Estimates from a network trained on simulations for real and hypothetical materials (not simulated directly).

When amorphous Ge9Se67Te24 is calculated with ML-r²SCAN+D3 (remark: a learned potential made the glass), the estimated bandgap without tail states is 1.29 eV.

We ran ML-r²SCAN+D3 on amorphous Ge27S40Sb33 (remark: a learned potential made the glass) and found that its estimated bandgap without tail states is 1.34 eV.

When amorphous Ga8S92 is calculated with ML-HSE06 hybrid DFT (remark: a learned potential made the glass), the estimated bandgap without tail states is 2.78 eV.

When amorphous SiTiOxNy (Si:Ti = 93:7, O:N = 79:21) is calculated with ML-HSE06 hybrid DFT (remark: a learned potential made the glass), the estimated band gap Eg including band-tail states is 3.47 eV.

We ran ML-HSE06 hybrid DFT on amorphous Si0.78Y0.09Sr0.08Al0.05O1.85 (remark: a learned potential made the glass) and found that its estimated band gap Eg including band-tail states is 5.78 eV.

When amorphous Sb46Ga5Se49 is calculated with ML-HSE06 hybrid DFT (remark: a learned potential made the glass), the estimated bandgap without tail states is 1.60 eV.

When amorphous Ta56Sb28La16 oxynitride with 40% N is calculated with ML-HSE06 hybrid DFT (remark: a learned potential made the glass), the estimated band gap Eg including band-tail states is 3.12 eV.

We ran ML-r²SCAN+D3 on amorphous Ge47Sb11Se23Te19 (remark: a learned potential made the glass) and found that its estimated bandgap without tail states is 1.10 eV.

We ran ML-HSE06 hybrid DFT on amorphous Ge29S10Si61 (remark: a learned potential made the glass) and found that its estimated bandgap without tail states is 1.88 eV.

We ran ML-r2SCAN meta-GGA on amorphous La47Al34Si11Sc8 oxide (remark: a learned potential made the glass) and found that its estimated band gap Eg including band-tail states is 4.21 eV.

When amorphous Al0.51Mg0.29Ta0.2O1.555 is calculated with ML-HSE06 hybrid DFT (remark: a learned potential made the glass), the estimated band gap Eg including band-tail states is 5.14 eV.

When amorphous SiYAlOxNy (Si:Y:Al = 65:21:14, O:N = 80:20) is calculated with ML-r2SCAN meta-GGA (remark: a learned potential made the glass), the estimated band gap Eg including band-tail states is 3.80 eV.